None of the values below was calculated or measured; each is a machine-learned estimate of what the named method would yield. Some random noise has been added.

ML-hybrid DFT (HSE06) | Ag on Ge's site next to Na on Si's site in zinc-blende SiGe (F-43m, an ordered alloy) | pairing energy (energy released on pairing) for neutral defects | 1.3 eV
ML-hybrid DFT (HSE06) binding energy (positive if they attract) (between neutral defects) for a Nb–Pd defect pair (Nb_Ge–Pd_i) in Ge: 1.0 eV.
For reference, the ML-hybrid DFT (HSE06) binding energy E_b for neutral defects (positive means attraction) for the Al-F pair (Al_i–F_i) in zinc blende Si0.5Ge0.5 (F-43m, long-range-ordered alloy) is 1.38 eV.
Estimated binding energy of the complex for neutral pair from neutral constituents (energy cost of separating the pair) for the complex formed by a Bi dopant on a Si site and a vanadium dopant on a Ge site in zinc-blende Si0.5Ge0.5 (an ordered alloy) (ML-hybrid DFT (HSE06)): 0.8 eV.
For P on O's site next to P on O's site in HfO2 (Pca21), the binding energy E_b for neutral pair from neutral constituents (energy released on pairing) expected from ML-hybrid DFT (HSE06) is about 1.1 eV.
